Estimated by a model fitted to DFT

- alpha-Al2O3, Li-Ag pair (Li_i–Ag_Al): estimated HSE (remark: shallow levels aren't counted) (+1/+2) charge transition level above the VBM 0.09 eV
- 4H-SiC in P63mc, interstitial Cr next to interstitial N: ML-predicted HSE (remark: shallow levels aren't counted) (+1/+2) charge transition level below the CBM 2.62 eV
- HfO2 in #29, F-Se pair (F_i–Se_O): surrogate HSE complex binding energy (Se_O^{+4} + F_i^{+1} -> (Se_O–F_i)^{+5}, isolated defects minus complex) 1.99 eV
- monoclinic ZrO2 in #14, Fe-F pair (Fe_i–F_i): ML-estimated HSE complex binding energy (E_F = E_v + E_g/2, isolated defects minus complex) 0.46 eV
- Si, Fe-Br pair (Fe_i–Br_Si): surrogate HSE complex binding energy (neutral pair from neutral constituents, isolated defects minus complex) 0.78 eV